Estimated by a model fitted to DFT

At the ML-DFT-r2SCAN level, interstitial silicon (Si_i) diffusion in rhombohedral lithium metatantalate (charge state +2) shows a migration barrier of 1.56 eV.

According to estimated DFT-HSE06, the chlorine–vacancy pair moving on the oxygen sublattice in zircon-type ZrSiO4 (charge state +3) has a migration barrier of 2.7 eV.

At the ML-DFT-HSE06 level, S migration by the vacancy mechanism in Y2O3 in Ia-3 (bixbyite, on O's site, paired with a vacancy of O, charge 0) shows a migration barrier of 3.01 eV.

According to ML-predicted DFT-r2SCAN, interstitial palladium (Pd_i) diffusion in wurtzite aluminium nitride (charge state +2) has a migration barrier of 1.51 eV.

According to ML-estimated DFT-r2SCAN, interstitial molybdenum (Mo_i) diffusion in corundum aluminium oxide (charge state +4) has a migration barrier of 3.76 eV.

According to surrogate DFT-HSE06, interstitial titanium (Ti_i) diffusion in diamond-cubic germanium (charge state 0) has a migration barrier of 1.22 eV.

According to ML-estimated DFT-HSE06, interstitial manganese (Mn_i) diffusion in tetragonal zirconium oxide (charge state +3) has a migration barrier of 2.03 eV.

At the estimated DFT-HSE06 level, interstitial iodine (I_i) diffusion in 4H-carborundum (charge state +1) shows a migration barrier of 1.81 eV.

According to ML-DFT-r2SCAN, interstitial bismuth (Bi_i) diffusion in rhombohedral yttrium oxide fluoride (charge state +5) has a migration barrier of 2.85 eV.

According to ML-estimated DFT-r2SCAN, interstitial cobalt (Co_i) diffusion in polar orthorhombic hafnium dioxide (charge state +1) has a migration barrier of 1.98 eV.

According to surrogate DFT-r2SCAN, interstitial copper (Cu_i) diffusion in wurtzite zinc(II) oxide (charge state +2) has a migration barrier of 0.53 eV.

According to estimated DFT-r2SCAN, interstitial bromine (Br_i) diffusion in rutile stannic oxide (charge state -1) has a migration barrier of 0.39 eV.